Machine-learning estimates, not calculations

According to estimated r2SCAN+rVV10, TbMg(110)/Mg<sub>2</sub>Si(110) (remark: this method failed a lab check: work of separation) has a work of separation per unit area of 1.53 J m-2. At the estimated r2SCAN+rVV10 level, ScB<sub>2</sub>(0001)/Ge<sub>2</sub>As<sub>2</sub>Te<sub>5</sub>(0001) (remark: this method failed a lab check: work of separation) shows a work of separation per unit area of 2.03 J m-2. At the estimated r2SCAN+rVV10 level, WSi<sub>2</sub>(101)/InTe(110) shows a work of separation per unit area of 1.51 J m-2. At the estimated r2SCAN+rVV10 level, Zr<sub>3</sub>O(0001)/Ti<sub>3</sub>O(0001) shows a work of separation per unit area of 4.12 J m-2. At the estimated r2SCAN+rVV10 level, P63/mmc AuSn(0001) on Pm-3m TbHg(111) shows a work of separation per unit area of 2.89 J m-2. According to estimated r2SCAN+rVV10, V<sub>2</sub>GaC(0001)/Sb<sub>2</sub>Te(0001) has a work of separation per unit area of 2.19 J m-2. At the estimated r2SCAN+rVV10 level, TaGe<sub>2</sub>(10-10)/Ca<sub>4</sub>As<sub>2</sub>O(103) (remark: this method failed a lab check: work of separation) shows a work of separation per unit area of 1.68 J m-2. According to estimated r2SCAN+rVV10, SrHg(111)/TbAs(100) has a work of separation per unit area of 1.19 J m-2. At the estimated r2SCAN+rVV10 level, Fm-3m Mg2Si(110) on F-43m ZnTe(110) shows a work of separation per unit area of 1.37 J m-2. According to estimated r2SCAN+rVV10, Hf<sub>3</sub>AlN(001)/Y<sub>4</sub>C<sub>5</sub>(010) has a work of separation per unit area of 3.47 J m-2. According to estimated r2SCAN+rVV10, MgB<sub>7</sub>(010)/AlInAs<sub>2</sub>(112) [zincblende (110)] has a work of separation per unit area of 2.54 J m-2. At the estimated r2SCAN+rVV10 level, TiGe<sub>2</sub>(001)/Cu<sub>2</sub>CdGeTe<sub>4</sub>(001) (remark: this method failed a lab check: work of separation) shows a work of separation per unit area of 1.2 J m-2.